Compound; Symmetry; System; Method; Remark; Result
orthorhombic YNbO2(SeO3)2; Cmce; -; ML-r²SCAN; -; polaronic electron mass 7 m0
tetragonal CoCu4ZnIn2 intermetallic; P4/mmm; -; ML-r²SCAN; -; ⟨ε_2^inter⟩ (800–2500 nm) 26
triclinic Y3H7FeN2Te2S; P-1; -; ML-r2SCAN+rVV10; -; volume scaling exponent of the magnetic moment 0.1
hexagonal Hg5Nb3O12F; P63/m; absolute temperature 300 K; ML-r²SCAN; -; median group speed of heat-conducting phonon modes 1.6 km s⁻¹
cubic lead chromium fluoride (PbCrF4); Fm-3m; absolute temperature 300 K; ML-r2SCAN+U; -; κ_lat 1.5 W m-1 K-1
monoclinic lutetium nickel oxide (Lu2NiO5); C2/c; -; ML-r2SCAN+U; -; vibrational Helmholtz free energy at 200 K 53 meV atom⁻¹
Rb2Au2PaSe4; C2/m; -; ML-r2SCAN+rVV10 shifted to the HSE06 gap; -; RI (long-wavelength limit) 2.5
cubic Li2CdSn intermetallic; F-43m; -; ML-r²SCAN; -; solar absorptance at zero transmittance 46 %
LaInO3(100)/rhombohedral LaAlO3(10-14) interface; -; -; ML-r2SCAN+rVV10 with HSE06 band edges; -; conduction band offset (LaInO3 relative to LaAlO3) -0.9 eV
a-Zn0.55In0.27Ga0.1Zr0.08O1.265; -; -; ML-r2SCAN+rVV10; a learned potential made the glass; mean cation coordination number 4.8
monoclinic yttrium copper gallium oxide (Y11CuGa20O48); C2; -; ML-r2SCANh; -; magnetic moment 0.00 μ_B/atom
rhombohedral lithium yttrium vanadium carbide (Li2YV10C13); R-3m; -; ML-r²SCAN; -; reflectance at a wavelength of 650 nm 49 %
tetragonal Li6V2Zn3Co3F22; P4/mmm; -; ML-r2SCAN+U; -; energy separation to the next conduction band of the same spin 0.1 eV
SrZr3Rh4; R-3m; -; ML-r²SCAN; -; C12 89 GPa
Zr8C4N; R-3m; -; ML-r²SCAN; -; colour parameter L* 71
orthorhombic MgIrCu intermetallic; Imma; -; ML-r²SCAN; -; T_D 335 K
Ba2Cu3AgSn4; P-4m2; -; ML-r²SCAN; -; reflectance at a wavelength of 550 nm 43 %
rhombohedral K3VO3S; R3c; -; ML-r2SCAN shifted to the HSE06 gap; -; direct optical absorption coefficient α at λ = 589 nm 0 per μm
orthorhombic NbAuZnGa intermetallic; Pmmm; -; ML-r²SCAN; -; C33 224 GPa
trigonal LaScTeO6; P312; absolute temperature 300 K; ML-r²SCAN; -; median τ_ph (heat carriers) 10 ps
hexagonal Ca2InGaSn6 intermetallic; P-6; -; ML-r²SCAN; -; bare intraband plasma frequency ħω_p 4.9 eV
amorphous C62B14P14Co10; -; -; ML-r²SCAN; a learned potential made the glass; average atomic coordination 6
orthorhombic BaYAl6 intermetallic; Pmm2; -; ML-r²SCAN; -; C12 36 GPa
trigonal calcium zinc oxide (CaZn4O5); P3m1; -; ML-r²SCAN; -; highest longitudinal piezoelectric coefficient g 158 mV m/N